Approximate values from a learned model

Crystal, Space group, Functional, Absorptive part of the interband relative permittivity at 5 eV
ordered Hf0.5Ti0.5Se2, "P2/m, No. 10", ML-r²SCAN+rVV10, 9.2
Ag2Au3Sb, "Cmmm, No. 65", ML-DFT (r2SCAN), 4.99